Neural-network predictions (not simulated directly).

C18H14BrNO2 (P-1), (100) surface / ML-r²SCAN+rVV10 / ionization potential 5.34 eV
monoclinic KZn2O(BO3) (P21/c), (100) surface / ML-r²SCAN / ionization potential 5.17 eV
tetragonal Y3PON4 (111) (I4/mcm) / ML-r²SCAN / ionization potential 4.48 eV
Ca2Nb(PO4)3 (Fddd), (010) surface / ML-r²SCAN / ionization potential 7.29 eV
tetragonal Sr2ScO3Cl (201) (P-421m) / ML-r²SCAN / ionization potential 4.71 eV
orthorhombic MnSnO4 (manganese tin oxide) (Pmc21), (010) surface / ML-r²SCAN / ionization potential 7.80 eV
triclinic Rb2Co5O10 (rubidium cobalt oxide) (P-1), (100) surface / ML-r²SCAN+U+rVV10 / ionization potential 3.39 eV
monoclinic Sr2ZrZn2SiN16 (001) (Pm) / ML-r²SCAN / ionization potential 5.04 eV
orthorhombic disilicon dinitride oxide (110) (Pnma) / ML-GGA-PBEsol / ionization potential 6.80 eV
trigonal CsTaMoN4 (cesium tantalum molybdenum nitride) (P-3), (0001) surface / ML-r²SCAN+rVV10 / ionization potential 4.15 eV
LaZrInO5 (Pnma), (210) surface / ML-r²SCAN / ionization potential 6.18 eV
orthorhombic magnesium nitride (100) (Pmma) / ML-r²SCAN+rVV10 / ionization potential 3.70 eV